Within ML-HSE06 + SOC, the junction between Zn<sub>0.875</sub>Mg<sub>0.125</sub>S<sub>0.9375</sub>Te<sub>0.0625</sub> and AlAsP (81.25% P) on a (110) GaP substrate (remark: this method failed a lab check) is found to have a VBO (Zn<sub>0.875</sub>Mg<sub>0.125</sub>S<sub>0.9375</sub>Te<sub>0.0625</sub> relative to AlAs<sub>0.1875</sub>P<sub>0.8125</sub>) of -0.54 eV.

Within ML-HSE06 + SOC, In0.25Al0.75As0.4375P0.5625/In0.75Ga0.25P on InP(001) (remark: this method failed a lab check) is found to have a VBO (In<sub>0.25</sub>Al<sub>0.75</sub>As<sub>0.4375</sub>P<sub>0.5625</sub> relative to In<sub>0.75</sub>Ga<sub>0.25</sub>P) of -0.07 eV.

Within ML-HSE06 + SOC, the junction between AlSb and InGaSb (50% In) on a (001) InAs<sub>0.8125</sub>P<sub>0.1875</sub> substrate (remark: this method failed a lab check) is found to have a VBO (AlSb relative to In<sub>0.5</sub>Ga<sub>0.5</sub>Sb) of -0.61 eV.

Si0.21875Ge0.78125/Si0.5Ge0.4375Sn0.0625 on Si0.75Ge0.25(110) was studied in ML-HSE06 + SOC (remark: this method failed a lab check), where its VBO (Si<sub>0.21875</sub>Ge<sub>0.78125</sub> relative to Si<sub>0.5</sub>Ge<sub>0.4375</sub>Sn<sub>0.0625</sub>) equals 0.14 eV.

Within ML-HSE06 + SOC, the junction between MgSTe (25% Te) and MgSe on a (001) InP substrate (remark: this method failed a lab check) is found to have a VBO (MgS<sub>0.75</sub>Te<sub>0.25</sub> relative to MgSe) of 0.61 eV.

Within ML-HSE06 + SOC, the junction between Al<sub>0.3125</sub>Ga<sub>0.6875</sub>As<sub>0.9375</sub>P<sub>0.0625</sub> and Ge on a (110) Zn<sub>0.6875</sub>Cd<sub>0.3125</sub>Se substrate (remark: this method failed a lab check) is found to have a VBO (Al<sub>0.3125</sub>Ga<sub>0.6875</sub>As<sub>0.9375</sub>P<sub>0.0625</sub> relative to Ge) of -0.80 eV.

the junction between In<sub>0.5625</sub>Ga<sub>0.4375</sub>As<sub>0.3125</sub>P<sub>0.6875</sub> and GaAsP (31.25% P) on a (001) ZnTe substrate was studied in ML-HSE06 + SOC (remark: this method failed a lab check), where its VBO (In<sub>0.5625</sub>Ga<sub>0.4375</sub>As<sub>0.3125</sub>P<sub>0.6875</sub> relative to GaAs<sub>0.6875</sub>P<sub>0.3125</sub>) equals -0.26 eV.

Within ML-HSE06 + SOC, the junction between AlGaSb (81.25% Al) and GaSb on a (001) InP substrate (remark: this method failed a lab check) is found to have a VBO (Al<sub>0.8125</sub>Ga<sub>0.1875</sub>Sb relative to GaSb) of -0.37 eV.

Within ML-HSE06 + SOC, the junction between SiGe (18.75% Ge) and GeSn (12.5% Sn) on a (001) Ge substrate (remark: this method failed a lab check) is found to have a VBO (Si<sub>0.8125</sub>Ge<sub>0.1875</sub> relative to Ge<sub>0.875</sub>Sn<sub>0.125</sub>) of -0.69 eV.

Within ML-HSE06 + SOC, the junction between AlGaN (6.25% Al) and Mg<sub>0.25</sub>Cd<sub>0.125</sub>Zn<sub>0.625</sub>O on a (0001) GaN substrate (remark: this method failed a lab check) is found to have a VBO (Al<sub>0.0625</sub>Ga<sub>0.9375</sub>N relative to Mg<sub>0.25</sub>Cd<sub>0.125</sub>Zn<sub>0.625</sub>O) of 0.03 eV.

GaAs0.75P0.25/Al0.9375Ga0.0625As on GaAs(001) was studied in ML-HSE06 + SOC (remark: this method failed a lab check), where its VBO (GaAs<sub>0.75</sub>P<sub>0.25</sub> relative to Al<sub>0.9375</sub>Ga<sub>0.0625</sub>As) equals 0.48 eV.

In0.25Ga0.75As/Ge on InP(110) was studied in ML-HSE06 + SOC (remark: this method failed a lab check), where its VBO (In<sub>0.25</sub>Ga<sub>0.75</sub>As relative to Ge) equals -0.56 eV.

Within ML-HSE06 + SOC, the junction between AlAsSb (31.25% Sb) and Si on a (001) InP substrate (remark: this method failed a lab check) is found to have a VBO (AlAs<sub>0.6875</sub>Sb<sub>0.3125</sub> relative to Si) of -0.19 eV.

Within ML-HSE06 + SOC, the junction between SiGe (37.5% Ge) and Hg<sub>0.1875</sub>Cd<sub>0.5</sub>Mg<sub>0.3125</sub>S on a (001) AlAs<sub>0.0625</sub>P<sub>0.9375</sub> substrate (remark: this method failed a lab check) is found to have a VBO (Si<sub>0.625</sub>Ge<sub>0.375</sub> relative to Hg<sub>0.1875</sub>Cd<sub>0.5</sub>Mg<sub>0.3125</sub>S) of 1.46 eV.

the junction between Al<sub>0.875</sub>Ga<sub>0.125</sub>P<sub>0.125</sub>Sb<sub>0.875</sub> and Al<sub>0.375</sub>Ga<sub>0.625</sub>As<sub>0.0625</sub>Sb<sub>0.9375</sub> on a (001) Al<sub>0.1875</sub>Ga<sub>0.8125</sub>Sb substrate was studied in ML-HSE06 + SOC (remark: this method failed a lab check), where its VBO (Al<sub>0.875</sub>Ga<sub>0.125</sub>P<sub>0.125</sub>Sb<sub>0.875</sub> relative to Al<sub>0.375</sub>Ga<sub>0.625</sub>As<sub>0.0625</sub>Sb<sub>0.9375</sub>) equals -0.27 eV.

the junction between CdSeTe (75% Te) and HgMgTe (56.25% Hg) on a (110) CdTe substrate was studied in ML-HSE06 + SOC (remark: this method failed a lab check), where its VBO (CdSe<sub>0.25</sub>Te<sub>0.75</sub> relative to Hg<sub>0.5625</sub>Mg<sub>0.4375</sub>Te) equals -0.08 eV.